Estimates from a network trained on simulations for materials that may not exist (not simulated directly):

crystal & symmetry & theory & result \\
\hline
monoclinic BaLa$_{2}$IrO$_{6}$ & P2$_{1}$/c, no. 14 & ML-r2SCAN shifted to the HSE06 gap & efficiency of an ideal solar cell 0.5 μm thick by direct absorption 21.5 % \\
orthorhombic Sc$_{2}$Ge$_{3}$B$_{2}$Pt$_{2}$ & Pmna, no. 53 & ML-r²SCAN & interband ε2 (1.25 eV) 21.0 \\